Surrogate-model predictions

compound & symmetry & system & method & result \\
\hline
silicon & - & O_i-O_i pair & surrogate HSE06 & charge-neutral pair binding energy 0.64 eV \\
4H-SiC & - & chlorine at a carbon site paired with interstitial nitrogen & ML-estimated HSE06 & fixed-charge binding energy (q = -1) 1.36 eV \\
C & Fd-3m & one B atom in place of a host C atom and the C monovacancy on neighbouring sites & ML-predicted HSE06 & fixed-charge binding energy (q = -2) 1.28 eV \\
wurtzite GaN & - & O on N's site next to Sb on Ga's site & ML-HSE06 & pair binding energy (O_N(+1) + Sb_Ga(+2) + e⁻ → O_N–Sb_Ga(+2)) -0.36 eV \\
zinc-blende CdTe & F-43m & interstitial Cr in the first coordination shell of Ga at a site normally held by Te & ML-HSE06 & binding energy when E_F lies at mid-gap 0.88 eV \\
zinc-blende ZnSe & - & nearest-neighbour configuration of Li occupying one Zn site and substitutional Li on the Zn site & ML-predicted HSE06 & fixed-charge binding energy (q = -2) -0.43 eV \\
wurtzite ZnO & P63mc & complex of a gallium atom occupying a zinc site and a Se_O substitution & surrogate HSE06 & E_B (neutral) -0.05 eV \\
BN & F-43m & complex of Ca in place of one B atom and S replacing a N atom & surrogate HSE06 & binding energy (positive if they attract) (Ca_B(0) + S_N(+1) → Ca_B–S_N(+1)) 0.48 eV \\
α-quartz SiO2 & - & Ga at a Si site next to interstitial Be & ML-predicted HSE06 & Fermi-level-dependent binding energy at mid-gap 3.01 eV \\
cubic Sc2O3 & - & complex of an interstitial Be atom and Si substituting for Sc at nearest-neighbour separation & estimated HSE06 & complex binding energy, Si_Sc(+1) + Be_i(0) → Si_Sc–Be_i(+1) 1.76 eV \\
2H-MoS2 & - & Nb_Mo-V_Mo complex & surrogate HSE06 & binding energy for all-neutral constituents 0.34 eV \\
w-AlN & - & Ga_N-V_N pair & ML-predicted HSE06 & binding energy for Ga_N(+3) + v_N(+1) → Ga_N–v_N(+4) -0.36 eV \\